These calculated values have been blurred a little, so none is exact

At the approximate HSE06 level, the P_Si-H_i complex in 3C-SiC shows a location of ε(+2/0) above the valence band edge of 1.96 eV.
According to approximate HSE06, the nearest-neighbour configuration of the Sb monovacancy and Si occupying one Sb site in zinc-blende GaSb (remark: Si_Sb–v_Sb(-2) can rearrange into a lower defect; the host may rearrange around Si_Sb–v_Sb(-2); Si_Sb–v_Sb can rearrange into a lower defect) has a E(0/-2) − E_VBM of 0.93 eV.